Machine-learning estimates, not calculations

estimated r2SCAN run on SiO2 in P3221, Te on the O site paired with a O vacancy with charge 0, α-quartz finished: migration energy = 4.83 eV
ML-predicted HSE06 run on polar orthorhombic HfO2, N interstitial beside Si in place of one O atom finished: binding energy of the complex formed via Si_O(+4) + N_i(-1) → Si_O–N_i(+3) = 2.96 eV